Surrogate-model predictions

Task: estimate the ML-estimated r2SCAN+rVV10 result for Fd-3m ZnGa2O4(100) on F-43m VFeSb(100).
Answer: interface separation energy 2.5 J m⁻²